Properties predicted by machine learning for known or invented materials (not simulated directly)

- Mg15Sn4Al (P4/mmm): ML-r2SCAN sunlight absorbed by an opaque piece 28.1 %
- Cu1 O8 Ta3 (P-62m): ML-r2SCAN log moment slope with log volume 0.13
- lithium arsenate (R3c): ML-r2SCAN strongest infrared line 750 cm-1
- Cr1 Zn1 Zr4 (I-42m): ML-r2SCAN mean field temperature 901 K
- Al3 C3 La2 Zr4 (C2/m): ML-r2SCAN states at Fermi level 0.427 per eV per atom
- sodium metaborate (R-3m): ML-r²SCAN shifted to the HSE06 gap onset of direct absorption at 10 per μm 8.29 eV
- C10H6AgTiO2 (Fddd): ML-r²SCAN+rVV10 universal anisotropy index 6.2
- Ca3 La3 Nb2 Sc10 Sr3 (P63/mmc): ML-r2SCAN reflectance (450 nm) 53.9 %